# Output of a DFT surrogate for known or invented materials

We ran ML-r2SCAN+U on Mg4NiO5 in C2/m (at 300 K) and found that its lattice thermal conductivity along the c axis is 24.4 W/m·K. When MnH₄ in P2₁/c (T = 300 K) is calculated with ML-r2SCAN+U+rVV10, the wavenumber below which vibrational modes carry 90% of the heat current is 178 cm-1. We ran ML-DFT (r2SCAN) on Mg₃FeAu₃N in C2/c and found that its relative change in magnetic moment per unit volumetric strain, (dM/M)/(dV/V) is 0.55. When Lu2Ni7P4 in Pmn21 is calculated with ML-DFT (r2SCAN), the resistivity–mean free path product along the best axis is 16.7 ×10⁻¹⁶ Ω m². We ran ML-DFT (r2SCAN) on beta-tricalcium dinitride and found that its B/G ratio is 1.87. We ran ML-DFT (r2SCAN) on YFe₂SiBe in I4mm and found that its lowest plasmon frequency is 16.7 eV. When CdMnInSe₃ in Cm is calculated with ML-r2SCAN+rVV10, the transverse acoustic velocity is 1.56 km s⁻¹. When NaVO₂ in C2/m is calculated with ML-r2SCAN+U shifted to the HSE06 gap, the static index of refraction (electronic only) is 1.98. We ran ML-DFT (r2SCAN) on Ti₂AlRh₂S₈ in Ibam and found that its average sound velocity is 3.37 km s⁻¹. When LaNi2Ga10 in Cmcm is calculated with ML-DFT (r2SCAN), the spectral position of the reflectivity minimum is 500 nm. When CaLaMg in P6₃/mmc is calculated with ML-DFT (r2SCAN), the ρ0λ product is 24.4 ×10⁻¹⁶ Ω m². When MgScF₆ in R3̄ is calculated with ML-DFT (r2SCAN), the specific heat at constant volume at 298 K is 0.941 J/(g K). When Sr₂₈La₄Zn₂₄NiRu₇ in P4̄3m is calculated with ML-DFT (r2SCAN), the fraction of incident sunlight absorbed by an opaque specimen is 39.8 %. When SrLa₄Cu₅O₁₂ in P4/m is calculated with ML-DFT (r2SCAN), the in-plane (ab) electron effective mass is 2.09 m₀. When Pr2Ge2O7 in P21/c is calculated with ML-hybrid DFT (HSE06) (remark: 4f moments left out), the total magnetic moment per atom is 0.000 μB per atom. When ZnMgVO₄F in C2/c is calculated with ML-r2SCAN shifted to the HSE06 gap, the direct optical absorption onset E_onset at 1 μm⁻¹ is 5.18 eV.